| crystal | space group | case | functional | remark | result |
|---|---|---|---|---|---|
| In$_{2}$AlP$_{3}$ | I$\bar{4}$m2, #119 | Si replacing Al | an ML model of the study of a defect (r2SCAN, against HSE06's band edges) | further charges may be stable | ΔE$_{f}$ of the defect at midgap under optimal growth conditions for its formation 0.3 eV |
| In$_{3}$BiO$_{6}$ | R$\bar{3}$, #148 | Cr replacing In | an ML model of the study of a defect (r2SCAN, against HSE06's band edges) | further charges may be stable | ΔE$_{f}$ of the defect at midgap under optimal growth conditions for its formation 0.7 eV |
| Ba4Nb2O9 | P63/m | Cu on Nb's site, in the growth that favours it most | ML-r2SCAN with HSE06 band edges | further charges may be stable | defect formation energy E^f for a mid-gap Fermi level 0.7 eV |
| Mg3SiPN5 | P212121 | Mg on N's site, in the growth that favours it most | ML-r2SCAN with HSE06 band edges | further charges may be stable | defect formation energy E^f for a mid-gap Fermi level 5.4 eV |
| ScTaO4 | P2/c | Zr on Ta's site | an ML model of the study of a defect (r2SCAN, against HSE06's band edges, with one trapped carrier's self-interaction removed) | further charges may be stable | ΔE$_{f}$ of the defect at midgap under optimal growth conditions for its formation 0.0 eV |
| V$_{2}$Ni$_{3}$S$_{8}$ | Pbam, #55 | Co replacing Ni, at the chemical potential limit most favorable to the defect | ML-r2SCAN with HSE06 band edges | further charges may be stable | defect formation energy E^f for a mid-gap Fermi level 0.3 eV |
| LuTa$_{3}$O$_{9}$ | P2$_{1}$/m, #11 | interstitial H atom | an ML model of the study of a defect (r2SCAN, against HSE06's band edges) | further charges may be stable | ΔE$_{f}$ of the defect at midgap under optimal growth conditions for its formation -0.2 eV |
| Ga2TeS | P3m1 | Ga vacancy, in the growth that favours it most | ML-r2SCAN with HSE06 band edges | further charges may be stable | defect formation energy E^f for a mid-gap Fermi level 1.3 eV |